ML-r2SCAN+rVV10 with HSE06 band edges gives Co on Mg's site in Ag2MgSiSeS3 (Cm) (remark: further charges may be stable) an ε(0/-) − E_v of 1.79 eV. ML-r2SCAN+rVV10 predicts that a dilute Ti impurity in Sb (elemental antimony) (R-3m) has an enthalpy of solution from the pure element of 0.70 eV. ML-r2SCAN+D3 gives amorphous Ge16Si14Se70 (remark: a learned potential made the glass) an energy of formation of -0.25 eV atom⁻¹. ML-r²SCAN gives BaTb2Rh6 (Pmm2) a B_0 of 124 GPa. ML-r²SCAN predicts that Sr2Mn2O4Se (P2/c) (at 300 K) has an isotope-pure lattice thermal conductivity (LTC) of 2.99 W/(m·K). ML-r²SCAN gives a crystalline Ta3Ca electrode on a-ZrO2 (remark: a learned potential made the glass) a W_sep (unrelaxed) of 3.87 J/m2. ML-r²SCAN gives B22P3Se4 (P-3m1) a B_0 of 58 GPa. ML-r2SCAN with HSE06's shift gives Al30.5Zr5.5Pb3.6O60.4 glass (remark: a learned potential made the glass; this method failed a lab check) an estimated optical band gap (Tauc) of 4.87 eV. ML-r²SCAN gives Ti5Pd3 (P4/mmm) a shear modulus of 54 GPa. an ML model of a dielectric-dependent hybrid + SOC predicts that the KTa0.5Sb0.5O3/KNbO3 interface, coherently strained to (001)-oriented KTaO3 (remark: this method failed a lab check) has a valence band offset of KTa0.5Sb0.5O3 with respect to KNbO3 of -0.51 eV. ML-r2SCAN+rVV10 gives R-3m YOF(0001) on top of Pm-3m TbHg(111) (remark: this method failed a lab check) a W_sep of 0.86 J/m2. ML-r2SCAN+rVV10 gives HoP4RuPtF19 (P1) (remark: 4f levels left out) an estimated E_gap of 1.35 eV. ML-r²SCAN predicts that the (100) surface of BaIr11 (I41/amd) has a workfunction of 4.14 eV. ML-r2SCAN with HSE06 band edges gives C on P's site in RhSbP (P21/c) (remark: further charges may be stable) an ε(0/-) − E_v of 0.00 eV. ML-r²SCAN gives a Sr3La electrode on a-HfO2 (remark: a learned potential made the glass; this method failed a lab check) an effective work function of the metal on the dielectric of 3.23 eV. ML-RPBE gives a (001)-oriented Cs2Pd9Al4Rh2Ca30 surface (Cm) an E_ads of OH (RPBE) of -1.77 eV. ML-r²SCAN predicts that Hf2AlPPd3Rh2 (Amm2) has a heat of formation of -0.96 eV atom⁻¹. ML-r2SCAN+rVV10 predicts that K2Ge2Se3 (C2/m) has an electron effective mass m* of 0.43 mₑ. ML-r2SCAN+rVV10 with HSE06 band edges gives Rh(111) in contact with Li3PO4(110) (lithiophosphate type) a Φ_Bn of 4.88 eV. ML-r2SCAN+rVV10 predicts that Ca4Zr3TiO12 (I4mm) has a heat of formation of -3.55 eV atom⁻¹. ML-HSE06 + SOC gives the Al0.5625Ga0.4375As/Hg0.3125Zn0.6875S interface, coherently strained to (001)-oriented Al0.25Ga0.75P (remark: this method failed a lab check) a valence band offset of Al0.5625Ga0.4375As with respect to Hg0.3125Zn0.6875S of 1.04 eV. ML-r²SCAN gives TcAu2Zn (R-3m) a heat of formation of 0.03 eV atom⁻¹. ML-r2SCAN+rVV10 predicts that the (110) surface of Rb3AgTe2 (P21/c) has a surface energy of 0.25 J/m2. ML-r²SCAN predicts that BaSnF6 (Cmme) has an electron effective mass m* of 0.71 mₑ.